Surrogate-model predictions

formula  theory  remark  W_sep [J/m^2]
lithium metasilicate-type Li2SiO3 (100)/Mo (110) interface  ML-estimated r²SCAN+rVV10  this method failed a lab check: a work of adhesion's change between two substrates  0.7
Fm-3m Cu(111) on I4/m Zr5Te4(110)  ML-estimated r²SCAN+rVV10  -  1.58
R-3m CaCN2(11-20) on P21/c NdCuS2(001)  ML-estimated r²SCAN+rVV10  -  0.71
tetragonal VNi3 (001)/orthorhombic Ca2Sn (100) interface  ML-estimated r²SCAN+rVV10  this method failed a lab check: work of separation  1.97
hexagonal Ti (0001)/TiO2 (101) (I4_1/amd) interface  ML-estimated r²SCAN+rVV10  this method failed a lab check: work of separation  3.31
monoclinic Ta2Te3 (20-1)/α-MoB (001) interface  ML-estimated r²SCAN+rVV10  -  1.14
cubic C (111)/antifluorite Mg2Si (111) interface  ML-estimated r²SCAN+rVV10  -  3.29
cubic HfO2 (111)/cubic Cs2PbCl6 (111) interface  ML-estimated r²SCAN+rVV10  -  0.44
defect chalcopyrite ZnIn2Se4 (100)/cubic NaBr (100) interface  ML-estimated r²SCAN+rVV10  -  0.16
tetragonal CoGa3 (001)/orthorhombic Rh2S3 (100) interface  ML-estimated r²SCAN+rVV10  this method failed a lab check: work of separation  2.25
L12 Ni3Si (100)/monoclinic NbSb2 (10-1) interface  ML-estimated r²SCAN+rVV10  -  2.73
bcc Li (111)/bcc W (111) interface  ML-estimated r²SCAN+rVV10  -  2.63
orthorhombic perovskite-type SrSnO3 (001)/Tl (0001) interface  ML-estimated r²SCAN+rVV10  this method failed a lab check: a work of adhesion's change between two substrates  0.89
fcc Co (100)/trigonal SrZn2As2 (10-11) interface  ML-estimated r²SCAN+rVV10  this method failed a lab check: work of separation  1.89
P-62m TaN(10-10) on Pnma YAlO3(110)  ML-estimated r²SCAN+rVV10  this method failed a lab check: work of separation  2.77
Ia-3 Mg3P2(110) on Pm-3m CsCl(110)  ML-estimated r²SCAN+rVV10  -  0.59
Im-3m Mo(110) on Pnma NiGe(001)  ML-estimated r²SCAN+rVV10  -  3.66
rock salt-type VN (110)/Rh (001) interface  ML-estimated r²SCAN+rVV10  this method has passed no lab check, and failed one on pairs that react  4.1
cubic DyH2 (111)/hexagonal ScB2 (10-11) interface  ML-estimated r²SCAN+rVV10  -  1.96
orthorhombic W2C (111)/rhombohedral SrZrN2 (10-14) interface  ML-estimated r²SCAN+rVV10  this method failed a lab check: work of separation  2.9
cubic NiAl (111)/cubic SrF2 (111) interface  ML-estimated r²SCAN+rVV10  this method failed a lab check: work of separation  1.28
Pm-3m K3OI(110) on P4/mmm TlAlF4(001)  ML-estimated r²SCAN+rVV10  -  0.59
Pm-3m LaCd(111) on I4/mmm In(101)  ML-estimated r²SCAN+rVV10  -  1.79
YB-terminated aluminium diboride-type YB2 (11−21)/La (001) interface  ML-estimated r²SCAN+rVV10  this method has passed no lab check, and failed one on pairs that react  2.33
tetragonal TaO2 (101)/orthorhombic InVO4 (010) interface  ML-estimated r²SCAN+rVV10  this method failed a lab check: work of separation  1.61
rhombohedral IrF3 (10-14)/ferroelectric orthorhombic HfO2 (110) interface  ML-estimated r²SCAN+rVV10  -  3.15
fcc Co (111)/hexagonal Pd2Si (0001) interface  ML-estimated r²SCAN+rVV10  -  3.6
trigonal HfSe2 (0001)/cubic Rb2TeCl6 (111) interface  ML-estimated r²SCAN+rVV10  -  0.23
CuAl2-type Ta2Si (101)/Sr (001) interface  ML-estimated r²SCAN+rVV10  this method has passed no lab check, and failed one on pairs that react  1.64
Cmcm YGe3(010) on P213 CoSi(100)  ML-estimated r²SCAN+rVV10  -  2.77
R-3 BaSnF6(11-20) on Pm-3m CsAu(110)  ML-estimated r²SCAN+rVV10  -  0.38
Pm-3m Cu3Au(100) on Fm-3m CsH(110)  ML-estimated r²SCAN+rVV10  this method failed a lab check: work of separation  0.98